Rough figures, taken from calculations and perturbed at random.

The entry for Rh with K in solid solution (900 K) records the approximate r2SCAN free energy of segregation to grain boundaries as about -1.70 eV.
Here the free energy of segregation to grain boundaries for Pt with P in solid solution (800 K) is given by approximate r2SCAN as about -1.15 eV.
In this work, the free energy of segregation to grain boundaries for Ir with vanadium in solid solution (850 K) at the approximate r2SCAN level is about -0.2 eV.
Note on Ru with Ir in solid solution (900 K): free energy of segregation to grain boundaries with approximate r2SCAN is about -0.48 eV.
The entry for Pd with W in solid solution (600 K) records the approximate r2SCAN free energy of segregation to grain boundaries as -0.24 eV.
Checked the approximate r2SCAN free energy of segregation to grain boundaries for Na in Ru at 800 K and got -1.3 eV.
Applied to Co with I in solid solution (750 K), approximate r2SCAN gives the free energy of segregation to grain boundaries as about -1.46 eV.
Entry for Cu with In in solid solution (650 K): approximate r2SCAN free energy of segregation to grain boundaries = about -0.57 eV.
Within the approximate r2SCAN approximation, the free energy of segregation to grain boundaries for Cu with C in solid solution (700 K) takes the value -0.71 eV.
